{"formula": "ThAgPO", "sg": "P4/nmm, #129", "xc": "ML-DFT (r2SCAN)", "electronic polarizability [Å³ per formula unit]": 14}
{"formula": "indium aluminum arsenide In7AlAs8", "sg": "P3m1, #156", "xc": "ML-r2SCAN and r2SCAN+rVV10", "electronic polarizability [Å³ per formula unit]": 83}
{"formula": "C8H8N2O2", "sg": "P-1", "xc": "ML-hybrid DFT (HSE06)", "electronic polarizability [Å³ per formula unit]": 11}
{"formula": "Sr2Bi2O2S3", "sg": "C2/m, #12", "xc": "ML-hybrid DFT (HSE06)", "electronic polarizability [Å³ per formula unit]": 33}
{"formula": "Cu2CdSiTe2S2", "sg": "P21", "xc": "ML-DFT (r2SCAN)", "electronic polarizability [Å³ per formula unit]": 32}
{"formula": "Zn2WO4(SO3)", "sg": "P21", "xc": "ML-DFT (r2SCAN)", "electronic polarizability [Å³ per formula unit]": 15}
{"formula": "Pb2Mn2CrO9", "sg": "P-1", "xc": "ML-hybrid DFT (HSE06)", "electronic polarizability [Å³ per formula unit]": 26}
{"formula": "zinc indium platinum oxide ZnIn2PtO6", "sg": "R3, #146", "xc": "ML-hybrid DFT (HSE06)", "electronic polarizability [Å³ per formula unit]": 16}
{"formula": "sodium barium vanadium oxide Na2BaV4O12", "sg": "P4/nbm, #125", "xc": "ML-hybrid DFT (HSE06)", "electronic polarizability [Å³ per formula unit]": 29}
{"formula": "Sr2La2ZnSe2O12", "sg": "R-3, #148", "xc": "ML-hybrid DFT (HSE06)", "electronic polarizability [Å³ per formula unit]": 27}
{"formula": "AlBa2(OH)7", "sg": "C2/c, #15", "xc": "ML-DFT (r2SCAN)", "electronic polarizability [Å³ per formula unit]": 16}
{"formula": "barium scandium copper selenide BaScCuSe3", "sg": "Cmcm, #63", "xc": "ML-hybrid DFT (HSE06)", "electronic polarizability [Å³ per formula unit]": 23}
{"formula": "strontium aluminum fluoride", "sg": "P2_1/c, #14", "xc": "ML-DFT (r2SCAN)", "electronic polarizability [Å³ per formula unit]": 5.5}
{"formula": "indium yttrium nitride InYN2", "sg": "Pna2_1, #33", "xc": "ML-DFT (r2SCAN)", "electronic polarizability [Å³ per formula unit]": 10}
{"formula": "rubidium yttrium oxide RbYO2", "sg": "R-3m, #166", "xc": "ML-hybrid DFT (HSE06)", "electronic polarizability [Å³ per formula unit]": 7}
{"formula": "strontium magnesium iridium oxide Sr2MgIrO6", "sg": "I4/m, #87", "xc": "ML-hybrid DFT (HSE06)", "electronic polarizability [Å³ per formula unit]": 17}
{"formula": "cesium indium hydride CsInH4", "sg": "Pnma, #62", "xc": "ML-hybrid DFT (HSE06)", "electronic polarizability [Å³ per formula unit]": 11}
{"formula": "BaTe5PdO15", "sg": "Cmmm", "xc": "ML-r2SCAN and HSE06", "electronic polarizability [Å³ per formula unit]": 40}
{"formula": "Ca15ZnTe13O3", "sg": "Ccc2, #37", "xc": "ML-r2SCAN and r2SCAN+rVV10", "electronic polarizability [Å³ per formula unit]": 85}
{"formula": "As3PRu2", "sg": "P-1, #2", "xc": "ML-DFT (r2SCAN)", "electronic polarizability [Å³ per formula unit]": 21}
{"formula": "aluminum chromium sulfide AlCrS3", "sg": "Cmc2_1, #36", "xc": "ML-hybrid DFT (HSE06)", "electronic polarizability [Å³ per formula unit]": 15}
{"formula": "FrK4TlFe2F12", "sg": "P2_1, #4", "xc": "ML-hybrid DFT (HSE06)", "electronic polarizability [Å³ per formula unit]": 25}
{"formula": "HCFC-31", "sg": "P2_1, #4", "xc": "ML-hybrid DFT (HSE06)", "electronic polarizability [Å³ per formula unit]": 4.6}
{"formula": "bismuth nickel fluoride BiNiF5", "sg": "C2/c, #15", "xc": "ML-r2SCAN+U and HSE06", "electronic polarizability [Å³ per formula unit]": 9}